crystal  space group  theory  α_V/3 at 300 K (r2SCAN) [×10⁻⁶ K⁻¹]
Ca2Sb3PO8  P4_122  ML-r2SCAN, quasi-harmonic to first order  9
Pt6AuIn  P4/mmm  ML-r2SCAN, quasi-harmonic to first order  11